Estimated by a model fitted to DFT

compound & space group & system & method & result \\
\hline
rutile SnO2 & P42/mnm & F on O's site next to Sr on Sn's site & ML-predicted hybrid DFT (HSE06) & pairing energy for F$_{O}^{+}$ + Sr$_{Sn}^{-}$ ⇌ (F$_{O}$–Sr$_{Sn}$)$^{0}$ (positive if bound) 1.28 eV \\
anatase TiO$_{2}$ & - & pair made of a nitrogen interstitial and antimony replacing titanium & ML-predicted hybrid DFT (HSE06) & pairing energy for Sb$_{Ti}^{+}$ + N$_{i}^{-}$ ⇌ (Sb$_{Ti}$–N$_{i}$)$^{0}$ (positive if bound) 0.18 eV \\
ZnTe & - & pair made of a vacancy on the zinc sublattice and sodium replacing zinc & ML-estimated hybrid DFT (HSE06) & pairing energy for neutral defects (positive if bound) 0.53 eV \\
wurtzite BeO & P6$_{3}$mc & pair made of molybdenum replacing beryllium and potassium replacing beryllium & ML-predicted hybrid DFT (HSE06) & pairing energy for K$_{Be}^{+}$ + Mo$_{Be}^{2+}$ ⇌ (K$_{Be}$–Mo$_{Be}$)$^{3+}$ (positive if bound) -0.7 eV \\
GaN & - & pair made of tantalum replacing gallium and sulfur replacing nitrogen & ML-predicted hybrid DFT (HSE06) & pairing energy for Fermi level at the valence band maximum (positive if bound) -1.27 eV \\
bixbyite In$_{2}$O$_{3}$ & Ia$\bar{3}$ & pair made of sodium replacing indium and manganese replacing indium & ML-estimated hybrid DFT (HSE06) & pairing energy for Mn$_{In}^{+}$ + Na$_{In}^{0}$ ⇌ (Mn$_{In}$–Na$_{In}$)$^{+}$ (positive if bound) 1.03 eV \\
corundum (Al$_{2}$O$_{3}$) & - & pair made of lithium replacing aluminum and lithium replacing aluminum & ML-hybrid DFT (HSE06) & pairing energy for Li$_{Al}^{0}$ + Li$_{Al}^{+}$ ⇌ (Li$_{Al}$–Li$_{Al}$)$^{+}$ (positive if bound) 1.21 eV \\
hexagonal La$_{2}$O$_{3}$ & - & pair made of a carbon interstitial and strontium replacing lanthanum & ML-estimated hybrid DFT (HSE06) & pairing energy for neutral defects (positive if bound) 2.78 eV \\
monoclinic ZrO2 & P21/c & Sb on Zr's site next to Sc on Zr's site & ML-predicted hybrid DFT (HSE06) & pairing energy for Fermi level in the middle of the gap (positive if bound) 0.28 eV \\
rutile GeO$_{2}$ & - & pair made of zirconium replacing germanium and selenium replacing oxygen & estimated hybrid DFT (HSE06) & pairing energy for neutral defects (positive if bound) -0.18 eV \\
2H-WS$_{2}$ & - & pair made of scandium replacing tungsten and nitrogen replacing sulfur & ML-predicted hybrid DFT (HSE06) & pairing energy for N$_{S}^{0}$ + Sc$_{W}^{-}$ ⇌ (N$_{S}$–Sc$_{W}$)$^{-}$ (positive if bound) 0.38 eV \\
C & Fd-3m & B on C's site next to interstitial Cl & ML-predicted hybrid DFT (HSE06) & pairing energy for Fermi level at the valence band maximum (positive if bound) 2.04 eV \\
m-HfO$_{2}$ & - & pair made of an iron interstitial and tungsten replacing hafnium & ML-hybrid DFT (HSE06) & pairing energy for W$_{Hf}^{3-}$ + Fe$_{i}^{-}$ ⇌ (W$_{Hf}$–Fe$_{i}$)$^{4-}$ (positive if bound) 0.93 eV \\
orthorhombic Si$_{2}$N$_{2}$O & Cmc2$_{1}$ & pair made of fluorine replacing oxygen and cadmium replacing silicon & ML-hybrid DFT (HSE06) & pairing energy for Cd$_{Si}^{0}$ + F$_{O}^{+}$ ⇌ (Cd$_{Si}$–F$_{O}$)$^{+}$ (positive if bound) 1.31 eV \\
HfZrO4 & Pc & Ge on Zr's site next to In on Zr's site, an ordered alloy & ML-predicted hybrid DFT (HSE06) & pairing energy for Ge$_{Zr}^{2-}$ + In$_{Zr}^{-}$ ⇌ (Ge$_{Zr}$–In$_{Zr}$)$^{3-}$ (positive if bound) -0.09 eV \\
MgO & - & pair made of a potassium interstitial and lutetium replacing magnesium & estimated hybrid DFT (HSE06) & pairing energy for Lu$_{Mg}^{0}$ + K$_{i}^{+}$ ⇌ (Lu$_{Mg}$–K$_{i}$)$^{+}$ (positive if bound) 0.09 eV \\
zinc-blende ZnS & F$\bar{4}$3m & pair made of zirconium replacing zinc and silver replacing zinc & ML-hybrid DFT (HSE06) & pairing energy for Ag$_{Zn}^{-}$ + Zr$_{Zn}^{0}$ ⇌ (Ag$_{Zn}$–Zr$_{Zn}$)$^{-}$ (positive if bound) 0.18 eV \\
GaSb & - & pair made of a potassium interstitial and silicon replacing gallium & ML-hybrid DFT (HSE06) & pairing energy for Fermi level in the middle of the gap (positive if bound) -0.23 eV \\
β-Ga$_{2}$O$_{3}$ & C2/m & pair made of fluorine replacing oxygen and barium replacing gallium & estimated hybrid DFT (HSE06) & pairing energy for Ba$_{Ga}^{-}$ + F$_{O}^{+}$ ⇌ (Ba$_{Ga}$–F$_{O}$)$^{0}$ (positive if bound) 1.06 eV \\
beta-Si$_{3}$N$_{4}$ & P6$_{3}$/m & pair made of an oxygen interstitial and calcium replacing silicon & ML-predicted hybrid DFT (HSE06) & pairing energy for Ca$_{Si}^{-}$ + O$_{i}^{0}$ ⇌ (Ca$_{Si}$–O$_{i}$)$^{-}$ (positive if bound) 1.37 eV \\
α-quartz SiO$_{2}$ & - & pair made of a sodium interstitial and strontium replacing silicon & ML-estimated hybrid DFT (HSE06) & pairing energy for Sr$_{Si}^{-}$ + Na$_{i}^{+}$ ⇌ (Sr$_{Si}$–Na$_{i}$)$^{0}$ (positive if bound) 1.89 eV \\
cubic Sc$_{2}$O$_{3}$ & Ia$\bar{3}$ & pair made of sulfur replacing oxygen and nitrogen replacing oxygen & surrogate hybrid DFT (HSE06) & pairing energy for N$_{O}^{-}$ + S$_{O}^{0}$ ⇌ (N$_{O}$–S$_{O}$)$^{-}$ (positive if bound) 0.08 eV \\
tetragonal SrTiO3 & I4/mcm & Se on O's site next to interstitial Na & estimated hybrid DFT (HSE06) & pairing energy for Se$_{O}^{2+}$ + Na$_{i}^{+}$ ⇌ (Se$_{O}$–Na$_{i}$)$^{3+}$ (positive if bound) -0.01 eV \\
zinc-blende InP & F-43m & As on In's site next to As on In's site & estimated hybrid DFT (HSE06) & pairing energy for neutral defects (positive if bound) 0.36 eV \\
ZnO & - & pair made of a fluorine interstitial and indium replacing zinc & ML-estimated hybrid DFT (HSE06) & pairing energy for In$_{Zn}^{+}$ + F$_{i}^{-}$ ⇌ (In$_{Zn}$–F$_{i}$)$^{0}$ (positive if bound) 0.72 eV \\
ceria (CeO$_{2}$) & - & pair made of phosphorus replacing oxygen and nitrogen replacing oxygen & ML-hybrid DFT (HSE06) & pairing energy for neutral defects (positive if bound) 1.73 eV \\
fluorite CaF$_{2}$ & - & pair made of a carbon interstitial and manganese replacing calcium & estimated hybrid DFT (HSE06) & pairing energy for Mn$_{Ca}^{0}$ + C$_{i}^{+}$ ⇌ (Mn$_{Ca}$–C$_{i}$)$^{+}$ (positive if bound) 1.34 eV \\
InGaZnO4 & P2/m & F on O's site next to Ge on Zn's site, an ordered alloy & surrogate hybrid DFT (HSE06) & pairing energy for F$_{O}^{+}$ + Ge$_{Zn}^{2+}$ + 2 e⁻ ⇌ (F$_{O}$–Ge$_{Zn}$)$^{+}$ (positive if bound) -0.56 eV \\
CuAu-I ordered InGaAs2 & P-4m2 & P on In's site next to Re on In's site, an ordered alloy & ML-hybrid DFT (HSE06) & pairing energy for Fermi level at the valence band maximum (positive if bound) -0.51 eV \\
2H-MoS2 & P63/mmc & Mg on Mo's site next to Ta on Mo's site & ML-hybrid DFT (HSE06) & pairing energy for Mg$_{Mo}^{3-}$ + Ta$_{Mo}^{-}$ ⇌ (Mg$_{Mo}$–Ta$_{Mo}$)$^{4-}$ (positive if bound) -1.3 eV \\
cuprite Cu$_{2}$O & - & pair made of lithium replacing copper and fluorine replacing oxygen & surrogate hybrid DFT (HSE06) & pairing energy for F$_{O}^{-}$ + Li$_{Cu}^{0}$ ⇌ (F$_{O}$–Li$_{Cu}$)$^{-}$ (positive if bound) 0.17 eV \\
zinc-blende GaP & F-43m & Nb on Ga's site next to Zn on Ga's site & estimated hybrid DFT (HSE06) & pairing energy for Nb$_{Ga}^{2+}$ + Zn$_{Ga}^{-}$ ⇌ (Nb$_{Ga}$–Zn$_{Ga}$)$^{+}$ (positive if bound) 0.68 eV \\